Estimated by a model fitted to DFT

{"compound": "I4/mmm Pa(101) on P3121 Te(10-10)", "method": "ML-estimated r2SCAN+rVV10", "remark": "this method failed a lab check: work of separation", "ideal work of separation (W_sep) [J/m2]": 3.1}
{"compound": "Pm-3m MgPd(110) on Pnnm NiSb2(010)", "method": "ML-estimated r2SCAN+rVV10", "ideal work of separation (W_sep) [J/m2]": 1.6}
{"compound": "Tc (101̄0) on a SiC₂N₄ (110) substrate", "method": "ML-estimated r2SCAN+rVV10", "remark": "this method failed a lab check: work of separation", "ideal work of separation (W_sep) [J/m2]": 0.8}
{"compound": "NbGa₃ (101) on a Zr₂Ni (211) substrate", "method": "ML-estimated r2SCAN+rVV10", "ideal work of separation (W_sep) [J/m2]": 3.6}
{"compound": "CoAl (110) on a Hf (0001) substrate", "method": "ML-estimated r2SCAN+rVV10", "ideal work of separation (W_sep) [J/m2]": 4.4}
{"compound": "SrBiO₃ (101̄) on a BiSe₂ (100) substrate", "method": "ML-estimated r2SCAN+rVV10", "ideal work of separation (W_sep) [J/m2]": 1}
{"compound": "Im-3m Ta(110) on R-3m Pt3Te4(0001)", "method": "ML-estimated r2SCAN+rVV10", "ideal work of separation (W_sep) [J/m2]": 2.2}
{"compound": "Fddd RuAl2(111) on P21/c HfO2(11-1)", "method": "ML-estimated r2SCAN+rVV10", "ideal work of separation (W_sep) [J/m2]": 1.8}